Crystal  Space group  Method  Result
cubic ScF₃ (110)/monoclinic Cu₂GeSe₃ (010) heterostructure  -  ML-r2SCAN+rVV10 with HSE06 band edges  valence offset (film less substrate) -6.0 eV
CGeMoSc₂  Cmcm  ML-r²SCAN  plasma frequency 3.1 eV